# ML estimates for materials that may not exist (not first-principles results)

We ran ML-r2SCAN on YAuAs [#62] and found that its formation energy is -1.04 eV atom⁻¹.

When Si0.62Ti0.26Ta0.12O2.06 glass is calculated with ML-r2SCAN with HSE06's shift (remark: a learned potential made the glass; this method failed a lab check), the estimated Eg (Tauc) is 4.75 eV.